Estimates for ideal, clean interfaces

| Crystal | Theory | Work of separation [J/m²] |
|---|---|---|
| P6_3/mmc Nb4AlC3(0001)/P6_3/mcm Sc5Si3(0001) interface | surrogate r2SCAN+rVV10 | 3.97 |